Estimated by a model fitted to DFT

| Crystal | Theory | Ideal work of separation [J/m^2] |
|---|---|---|
| scandium(III) telluride (001) deposited on zinc telluride (110) | ML-predicted r2SCAN+rVV10 | 0.79 |
| LiC(011) deposited on Sm2O2Se(01-11) | ML-predicted r2SCAN+rVV10 | 0.6 |